Output of a DFT surrogate for known or invented materials.

Crystal  Symmetry  System  Method  Remark  Result
79.1ZrO2–13Li2O–7.9HfO2 glass (mol%)  -  -  ML-r²SCAN  a learned potential made the glass  static relative permittivity 21.5
MgH2C7Br4NCl  P-1  -  ML-HSE  -  estimated energy band gap 3.43 eV
58.7Al2O3–25.4HfO2–15.9SiO2 glass (mol%)  -  -  ML-r²SCAN+rVV10  a learned potential made the glass  Young's modulus (Y) 148 GPa
P6/mmm YGa2(10-11) on P63mc AlN(0001)A, fit 2  -  -  ML-r²SCAN+rVV10 with HSE06 band edges  this method failed a lab check  n-type Schottky barrier height 2.66 eV
Na6PdGe2S8  P-1  at 300 K  ML-r²SCAN  -  lattice thermal conductivity κ_pure of isotopically pure material 0.86 W/(m K)
1L ZrS3 on a PtTe electrode  -  -  ML-r²SCAN+rVV10  -  unrelaxed work of adhesion 0.30 J m⁻²
TiSb2(110) [I4/mcm] deposited on KOH(001) [P4/nmm]  -  -  ML-r²SCAN+rVV10 with HSE06 band edges  this method failed a lab check  n-type Schottky barrier height 3.55 eV
Mg3Ge3Te4S2  P-3m1  -  ML-HSE06+D3  -  estimated energy band gap 0.87 eV
As10Si16Te50Se24 glass  -  -  ML-r²SCAN+D3  a learned potential made the glass  E_form -0.04 eV per atom
Sr2Au2Ge  C2/m  -  ML-r²SCAN  -  plasma frequency 2.49 eV
Sb25La20S55 glass  -  -  ML-r²SCAN+D3  a learned potential made the glass  estimated bandgap energy with band tails omitted 1.96 eV
Sc2Pd3Zn4  C2/m  -  ML-r²SCAN  -  estimated energy band gap 0.00 eV
YZrAsS5  P-1  Nb_Zr defect  ML-HSE  further charges may be stable  (+/0) level relative to the valence band maximum 1.07 eV
MgVSbO6  Pbcn  -  ML-HSE06, on the structure from r²SCAN+U  -  electronic part of the relative permittivity (εel) 4.47
Pca21 HfO2(100) on R-3 MgPSe3(0001)  -  -  ML-r²SCAN+rVV10 with HSE06 band edges  -  VBM of HfO2 relative to MgPSe3 -1.64 eV
monolayer PbI2 on VSe2  -  -  ML-r²SCAN+rVV10  -  unrelaxed work of adhesion 0.20 J m⁻²